Within ML-r2SCAN, the (211) surface of Ge1 Ir2 Pd1 (Fm-3m) is found to have a workfunction of 4.92 eV.
The (111) surface of B1 Pd5 Rh6 (P4/mmm) was studied in ML-r2SCAN, where its workfunction equals 4.93 eV.
Ni(111) on N-ended Ti3AlN(001) (antiperovskite structure) was studied in ML-r2SCAN+rVV10 (remark: this method failed a lab check), where its interfacial work of separation equals 3.76 J m-2.
Within ML-r2SCAN+rVV10 with HSE06 band edges, the VTe2/ML GaSe junction (remark: this method failed a lab check) is found to have a ΦBn of 1.42 eV.
A neutral As vacancy (V_As) in As2 Se3 (C2/m) (at the As-rich extreme) was studied in ML-r2SCAN+rVV10, where its formation energy equals 1.62 eV.
Na2Cl2GeO5 (P-3m1) was studied in ML-r2SCAN, where its predicted E_gap equals 3.58 eV.
Within ML-r2SCAN+U, Al3 Ca1 O12 Ti4 (P1) is found to have a bulk modulus of 208 GPa.
Within ML-r2SCAN+rVV10, amorphous 59.3Ga2O3·30.5ZnO·10.2In2O3 (remark: a learned potential made the glass) is found to have a formation energy per atom (E_form) of -1.91 eV per atom.